# Approximate values from a learned model for possibly hypothetical materials

1. Cs3In(O2)3 in R32: ML-r²SCAN hole effective mass 13.8 m_e
2. CIn(SeO4)2 in C2/m: ML-r²SCAN hole effective mass 4.5 m_e
3. Ca4NiO6 in R-3c: ML-r2SCAN+U hole effective mass 3.18 m_e
4. C14H13IN2O5 in Cc: ML-r2SCAN+rVV10 hole effective mass 9.3 m_e
5. ErSiO3 in Pnma: ML-r2SCAN+U hole effective mass 1.56 m_e
6. ZnCoF5 in C2/c: ML-r2SCAN+U hole effective mass 3.5 m_e
7. C15H13I2ClN2O3 in P-1: ML-r2SCAN+rVV10 hole effective mass 7.1 m_e
8. Cs2SiTeS2 in C2/m: ML-r2SCAN+rVV10 hole effective mass 2.17 m_e
9. Mg3CoPtO6 in C2/c: ML-r2SCAN+U hole effective mass 4.2 m_e
10. Sn3Te2S10 in P-1: ML-r²SCAN hole effective mass 1.44 m_e
11. Tl3Bi3HfS8 in R-3m: ML-r2SCAN+rVV10 hole effective mass 0.38 m_e
12. CaHo2Cr2W2O12 in C2: ML-r2SCAN+U hole effective mass 5.6 m_e